Machine-learning estimates, not calculations

compound, space group, system, functional, remark, result
ordered Hf0.5Zr0.5O2, #7, "carbon-germanium pair (C_{O}–Ge_{Hf}), atomically ordered alloy", ML-predicted DFT-HSE06, -, "E_b (Fermi energy at mid-gap, positive if bound) 2.24 eV"
zinc-blende GaAs, F-43m, "Si on As's site next to interstitial vanadium (V, which isn't a vacancy)", estimated DFT-HSE06, shallow levels aren't counted, donor level (+1/0) above E_v 0.75 eV
aluminium nitride, -, gallium-oxygen pair (Ga_{Al}–O_{i}), ML-estimated DFT-HSE06, -, "E_b (Ga_{Al}^× + O_{i}^× → (Ga_{Al}–O_{i})^×, positive if bound) -0.04 eV"
monoclinic hafnium dioxide, -, tantalum-tungsten pair (Ta_{Hf}–W_{Hf}), estimated DFT-HSE06, -, "E_b (Ta_{Hf}^• + W_{Hf}^• → (Ta_{Hf}–W_{Hf})^••, positive if bound) -0.12 eV"